# Output of a DFT surrogate for materials that may not exist (not first-principles results)

Formula; Functional; Remark; n-type Schottky barrier [eV]
Fm-3m Pb(110) on P2_1/m HfSe3(001); ML-r²SCAN+rVV10 with HSE06 band edges; this method failed a lab check; 0.28
I4_1md TaAs(001) on P2/c YTaO4(001); ML-r²SCAN+rVV10 with HSE06 band edges; this method failed a lab check; 1.32
Fm-3m YH2(111) on I4/mmm Sr4P2O(001), lattice match 2; ML-r²SCAN+rVV10 with HSE06 band edges; this method failed a lab check; 0.12
Cmcm ZrSi(001) on Fm-3m MnS(100); ML-r²SCAN+rVV10 with HSE06 band edges; this method failed a lab check; 1.46
Pnnm NiSb2(010) on Fd-3m La2Zr2O7(110); ML-r²SCAN+rVV10 with HSE06 band edges; this method failed a lab check; 2.31
Fm-3m Al(110) on P4_2/mnm ZnSb2O6(100); ML-r²SCAN+rVV10 with HSE06 band edges; this method failed a lab check; -0.59
I4_1/amd YSi2(001) on R-3c AlF3(0001); ML-r²SCAN+rVV10 with HSE06 band edges; this method failed a lab check; 2.99
Fm-3m Pt(100) on P-3m1 BaMg2As2(0001); ML-r²SCAN+rVV10 with HSE06 band edges; this method failed a lab check; 0.47